Approximate values from a learned model for known or invented materials (not calculations):

the tetragonal Ga2Nb(100) surface (P4/mmm, tetragonal) was studied in ML-r2SCAN meta-GGA, where its adsorption energy of N by r2SCAN equals -0.95 eV.

The (121) surface of YVO3 (Pnma) was studied in an ML model of the study of adsorption in HSE06 (starting from r2SCAN's structures), where its adsorption energy of O by HSE06 equals -0.86 eV.

Within ML-RPBE, the orthorhombic Th2MnN3(010) surface (Immm, orthorhombic) is found to have an adsorption energy of N by RPBE of -0.17 eV.

the monoclinic Ta3InO9(10-2) surface (P21/m, monoclinic) was studied in an ML model of the study of adsorption in HSE06 (starting from r2SCAN's structures), where its adsorption energy of H by HSE06 equals 0.15 eV.

The (310) surface of Sc5GeTe4 (I4/m) was studied in ML-r2SCAN meta-GGA, where its adsorption energy of O by r2SCAN equals -1.52 eV.

The (201) surface of LaTiCuTc2As4 (C2/c) was studied in ML-RPBE, where its adsorption energy of Cl by RPBE equals -1.57 eV.

The (311) surface of Ni2GaGe (Fm-3m) was studied in an ML model of the study of adsorption in HSE06 (starting from r2SCAN's structures), where its adsorption energy of CO by HSE06 equals -1.01 eV.

the hexagonal Al2SrSb2(0001) surface (P63/mmc, hexagonal) was studied in ML-r2SCAN meta-GGA, where its adsorption energy of Cl by r2SCAN equals -2.06 eV.

the cubic AuCo3(211) surface (Pm-3m, cubic) was studied in ML-RPBE, where its adsorption energy of H by RPBE equals -0.34 eV.

The (201) surface of Pd8BiP2 (C2/m) was studied in ML-RPBE, where its adsorption energy of OH by RPBE equals 0.50 eV.

Within ML-r2SCAN meta-GGA, the (010) surface of ZnB4O7 (Pmn21) is found to have an adsorption energy of CO by r2SCAN of -0.47 eV.

The (30-31) surface of LaInBi2 (P6/mmm) was studied in an ML model of the study of adsorption in HSE06+D4 (starting from r2SCAN's structures), where its adsorption energy of Cl by HSE06+D4 equals -1.83 eV.